Machine-learning estimates, not calculations

surrogate r²SCAN+rVV10 gives I4/mmm SrGa4(101) on P63/mmc V2AlC(10-10) a W_sep of 1.82 J m-2. surrogate r²SCAN+rVV10 predicts that Fm-3m La(100) on P6/mmm YCu5(10-10) has a W_sep of 2.39 J m-2. surrogate r²SCAN+rVV10 gives P6/mmm TaB2(0001) on P-3m1 SrMg2Bi2(0001) (remark: this method failed a lab check: work of separation) a W_sep of 2.11 J m-2. surrogate r²SCAN+rVV10 gives TbAs(100) deposited on CoPt(101) a W_sep of 2.4 J m-2. surrogate r²SCAN+rVV10 predicts that Fe(110) on top of tugarinovite-type WO2(111) (remark: this method has passed no lab check, and failed one on pairs that react) has a W_sep of 2.58 J m-2. surrogate r²SCAN+rVV10 gives ZrB2(11-20) deposited on PtSi(101) a W_sep of 3.54 J m-2. surrogate r²SCAN+rVV10 gives Hf(0001) on top of rutile-type ZnF2(110) (remark: this method failed a lab check: a work of adhesion's change between two substrates) a W_sep of 1.94 J m-2. surrogate r²SCAN+rVV10 predicts that NbGe2(10-10) deposited on Zr5Te4(100) has a W_sep of 1.15 J m-2. surrogate r²SCAN+rVV10 gives rock-salt NbN(100) deposited on IrGe4(10-11) a W_sep of 1.81 J m-2. surrogate r²SCAN+rVV10 gives LaSe(100) deposited on Au(111) a W_sep of 1.99 J m-2. surrogate r²SCAN+rVV10 predicts that Sb2Te3(0001) deposited on CaAgAs(0001) has a W_sep of 0.58 J m-2. surrogate r²SCAN+rVV10 predicts that Fm-3m Au(111) on R-3m SnSb2Te4(0001) (remark: this method failed a lab check: work of separation) has a W_sep of 0.76 J m-2.